We used a machine-learned model to estimate what the named method would give for every value below; these are not calculations or measurements. Some random noise has been added.

[surrogate HSE06] The pair dissociation energy (energy needed to split the neutral pair into isolated neutral defects) for a pair of adjacent defects in SiGe, ordered as zinc blende (the real alloy is random) comprising one vanadium atom in place of a host Si atom and Se at a site normally held by Si is 1.01 eV.
Surrogate HSE06 predicts the attachment energy (one extra neutral interstitial joining a neutral cluster, positive if bound) for Ge containing the O_i defect attached to the Si4V complex to be about 3.3 eV.
As for one Ti atom in an interstitial position directly beside the Ti interstitial in Ge (Fd-3m), the pairing energy (isolated neutral defects minus neutral pair, positive if bound) with surrogate HSE06 comes out at 1.56 eV.
Result for the defect in Si made by adding an extra Pt atom between lattice sites to the vacancy-centred Ga4V cluster, surrogate HSE06 level, capture energy (drop in energy on adding one neutral interstitial to the neutral cluster): 3.10 eV.
Entry for a monovacancy with one Sn and one Sb substituted in its first shell in silicon (remark: all defects neutral): surrogate HSE06 overall binding energy = 2.7 eV.
Note on the 1NN complex of the Mn-on-Si substitution with one S atom in an interstitial position in SiGe, ordered as zinc blende (the real alloy is random): neutral-pair binding energy (positive when the pair is more stable than its separate neutral parts) with surrogate HSE06 is 1.8 eV.
With the surrogate HSE06 functional, the binding energy for the nearest-neighbour configuration of one Li atom in place of a host Ge atom and Hf on the Si sublattice in SiGe, ordered as zinc blende (the real alloy is random) (remark: all defects neutral) works out to 2.7 eV.
